These calculated values have been blurred a little, so none is exact.

Density functional theory with approximate PBE0 puts the (5-/4-) charge transition level above the VBM for the Nb_Hf-V_Hf associate in monoclinic HfO2 (remark: Nb_Hf–v_Hf(-4) may not be converged; Nb_Hf–v_Hf(-5) may not be converged; Nb_Hf–v_Hf can rearrange into a lower defect; at or just beyond a band edge in HSE06) at 5.58 eV.
We consider the As_Ge-N_O associate in rutile GeO2 (No. 136), for which the approximate r2SCAN meta-GGA (0/+) charge transition level above the VBM is 0.5 eV.
The approximate HSE06 hybrid DFT data give the (-/+) charge transition level above the VBM for C on Si's site next to interstitial H in alpha-quartz SiO2 (P3221) as about 4.9 eV.
Approximate PBE0 puts the (0/+) charge transition level above the VBM for the Ba_Hf-W_Hf associate in m-HfO2 at 1.51 eV.
Q: What is the approximate r2SCAN meta-GGA (2-/-) charge transition level above the VBM for C on O's site next to C on O's site in HfO2 (Pca21) (remark: a level of C_O–C_O may be missing)? A: about 3.5 eV.
Approximate HSE06 hybrid DFT predicts the (2+/3+) charge transition level above the VBM for the Ge_Ga-N_O associate in β-Ga2O3 (remark: the host may rearrange around Ge_Ga–N_O(+3)) to be 0.97 eV.
The approximate PBE0 data give the (0/+) charge transition level above the VBM for P on Si's site next to a vacancy of Si in HfSiO4 (I41/amd) (remark: P_Si–v_Si(+1) can rearrange into a lower defect; P_Si–v_Si can rearrange into a lower defect) as about 2.28 eV.
Checked the approximate HSE06 hybrid DFT (0/+) charge transition level above the VBM for the B_Ga-Ga_i associate in alpha-GaN and got 3.17 eV.
The table lists the approximate r2SCAN meta-GGA (-/0) charge transition level above the VBM for a Cl_O center in monoclinic ZrO2 (No. 14) as about 4.4 eV.
Our approximate HSE06 hybrid DFT estimate of the (4+/6+) charge transition level above the VBM for the S_O-Cu_i associate in monoclinic HfO2 (remark: S_O–Cu_i(+6) may not be converged; a level of S_O–Cu_i may be missing) is about 0.97 eV.
What does approximate HSE06 hybrid DFT give for the (+/2+) charge transition level above the VBM of the C_N-V_N associate in sinoite (Si2N2O) (remark: C_N–v_N(+1) can rearrange into a lower defect; C_N–v_N can rearrange into a lower defect)? about 0.63 eV.
Within the approximate HSE06 hybrid DFT approximation, the (0/+) charge transition level above the VBM for the F_O-Lu_Hf associate in monoclinic HfO2 (No. 14) takes the value about 0.2 eV.
In the approximate r2SCAN meta-GGA description of the N_O-N_O associate in rhombohedral perovskite LaAlO3, the (+/2+) charge transition level above the VBM is 1.7 eV.
Within the approximate HSE06 hybrid DFT approximation, the (-/0) charge transition level above the VBM for carbon-site boron next to silicon-site vanadium in 4H-SiC takes the value about 1.8 eV.
Next is the B_Al-C_N associate in w-AlN (remark: B_Al–C_N(+5) has rearranged away from the named sites; B_Al–C_N(+5) may not be converged; B_Al–C_N(+3) has rearranged away from the named sites), where approximate r2SCAN meta-GGA puts the (3+/5+) charge transition level above the VBM at -0.30 eV.
Result for the Al_B-V_B associate in hexagonal BN (remark: Al_B–v_B(-2) has rearranged away from the named sites; Al_B–v_B(-3) has rearranged away from the named sites; Al_B–v_B(-3) may not be converged), approximate PBE0 level, (3-/2-) charge transition level above the VBM: 4.9 eV.
Note on the Ga_As-O_As associate in zinc-blende GaAs: (-/0) charge transition level above the VBM with approximate r2SCAN meta-GGA is 0.00 eV.
The entry for the V_Si-H_i associate in alpha-quartz SiO2 (remark: v_Si–H_i(-1) may not be converged) records the approximate PBE0 (-/0) charge transition level above the VBM as 4.22 eV.
